Machine-learning estimates, not calculations

{"compound": "wurtzite gallium mononitride", "space_group": "No. 186", "system": "Ti-Li pair (TiGa–LiGa)", "method": "ML-hybrid DFT (HSE06)", "pair binding energy for Fermi energy at the conduction band edge (positive if bound) [eV]": 0.92}
{"compound": "tetragonal zirconium(IV) oxide", "system": "migration of the Hf interstitial, doubly positive", "method": "estimated DFT (r2SCAN)", "migration barrier [eV]": 2.25}
{"compound": "3C-carborundum", "system": "vacancy-assisted diffusion of substitutional Zn on C sites, net charge 0", "method": "ML-predicted DFT (r2SCAN)", "migration barrier [eV]": 5.37}
{"compound": "germanium-I", "system": "Zn-Ga pair (ZnGe–GaGe)", "method": "ML-predicted hybrid DFT (HSE06)", "remark": "shallow levels aren't counted", "(−/2−) defect level above the top of the valence band [eV]": 0.27}
{"compound": "c-diindium trioxide", "system": "W-P pair (WIn–PIn)", "method": "estimated hybrid DFT (HSE06)", "pair binding energy for Fermi level at the host's own trapped hole's level (positive if bound) [eV]": -1}
{"compound": "m-hafnium(IV) oxide", "system": "F-B pair (FO–BHf)", "method": "ML-predicted hybrid DFT (HSE06)", "remark": "shallow levels aren't counted", "acceptor ionization energy (0/−) [eV]": 4.99}
{"compound": "zircon-type hafnium(IV) silicate", "system": "Sn-Na pair (SnHf–NaSi)", "method": "surrogate hybrid DFT (HSE06)", "pair binding energy for neutral defects (positive if bound) [eV]": 0.72}
{"compound": "corundum (aluminum(III) oxide)", "system": "Sr-Cu pair (SrAl–CuAl)", "method": "ML-hybrid DFT (HSE06)", "pair binding energy for Fermi energy at mid-gap (positive if bound) [eV]": -0.03}
{"compound": "monoclinic gallium sesquioxide", "system": "C-W pair (C_i–W_Ga)", "method": "ML-hybrid DFT (HSE06)", "remark": "shallow levels aren't counted", "(4+/3+) defect level above the top of the valence band [eV]": 1.39}
{"compound": "wurtzite aluminium nitride", "space_group": "No. 186", "system": "Co-Mn pair (Co_i–Mn_Al)", "method": "ML-estimated hybrid DFT (HSE06)", "remark": "shallow levels aren't counted", "(3+/2+) defect level above the top of the valence band [eV]": 0.23}
{"compound": "α-quartz silicon(IV) oxide", "space_group": "No. 154", "system": "Zn-Li pair (ZnSi–LiSi)", "method": "ML-predicted hybrid DFT (HSE06)", "pair binding energy for Li_Si³⁻ + Zn_Si²⁻ -> (Li_Si-Zn_Si)⁵⁻ (positive if bound) [eV]": -3.04}
{"compound": "diamond cubic elemental silicon", "system": "Sr-Sn pair (SrSi–SnSi)", "method": "estimated hybrid DFT (HSE06)", "remark": "shallow levels aren't counted", "acceptor ionization energy (0/−) [eV]": 1.02}
{"compound": "zinc blende gallium monoarsenide", "system": "Cr-Mg pair (Cr_i–Mg_Ga)", "method": "ML-predicted hybrid DFT (HSE06)", "pair binding energy for Fermi energy at mid-gap (positive if bound) [eV]": 0.54}
{"compound": "anatase TiO2", "space_group": "I41/amd", "system": "Ga on Ti's site next to interstitial N", "method": "estimated hybrid DFT (HSE06)", "pair binding energy for Fermi energy at the conduction band edge (positive if bound) [eV]": 0.05}
{"compound": "cubic C (carbon)", "space_group": "No. 227", "system": "Cu-Al pair (Cu_i–Al_C)", "method": "ML-estimated hybrid DFT (HSE06)", "remark": "shallow levels aren't counted", "(−/2−) defect level above the top of the valence band [eV]": 5.09}
{"compound": "hexagonal boron nitride", "system": "Ga-C pair (GaB–CB)", "method": "surrogate hybrid DFT (HSE06)", "pair binding energy for Fermi energy at the valence band edge (positive if bound) [eV]": 0.42}